| Crystal | Symmetry | Method | Incompressibility [GPa] |
|---|---|---|---|
| tetragonal GaNi5S2 | I4/mmm | ML-r2SCAN+rVV10 | 65 |
| monoclinic Ge2IrNb2Rh | Pm | ML-r²SCAN | 197 |
| orthorhombic Al2BeGeO6 | Pnma | ML-r²SCAN | 220 |
| Fe9ZnGa2 | I4/mmm | ML-r²SCAN | 154 |
| triclinic F31Ge16P | P1 | ML-r²SCAN | 11.9 |
| tetragonal Ir2SrTiZr | I-4m2 | ML-GGA-PBEsol | 123 |
| orthorhombic C4ScTaW2 | Pnma | ML-r²SCAN | 319 |
| orthorhombic HfPb2Se4 | Cmce | ML-r2SCAN+rVV10 | 42.8 |
| rhombohedral B6Ga21Ge3Lu2Ni27 | R3 | ML-r²SCAN | 161 |
| ZrTa2Sr2C4 | R-3m | ML-r²SCAN | 123 |
| orthorhombic K2PaRh2S6U | Cmcm | ML-r²SCAN | 52 |
| cubic hafnium pyrophosphate | Pa-3 | ML-r²SCAN | 131 |
| cubic Cr2IrZr3 | Pm-3m | ML-r²SCAN | 119 |
| tetragonal Co2La2Mg4P3Pd4 | I-4m2 | ML-r²SCAN | 98 |
| triclinic AlCu5GaGe5O18 | P1 | ML-r2SCAN+U | 73 |
| triclinic Ag2HfS4Te | P-1 | ML-r²SCAN | 38.9 |